Estimates, from a fitted model

For each compound: ML-estimated band gap energy [electron volts]; ML-estimated bulk modulus [GPa]
Ce₀.₉₂Y₀.₀₈NbO₄: 3.25, 130
BeAs₂: 1.22, 71
CsPbBr₁.₄₉Cl₁.₅₁: 2.60, 18
BaSnS₃: 1.69, 53
PbRu₃Fe₂O₁₀: 0.56, 190
Na₇AgW₄O₁₆: 3.56, 51
NaSmP₂Se₀.₂Te₅.₈: 1.08, 25
HfSr2Te2Pb3S5: 1.16, 45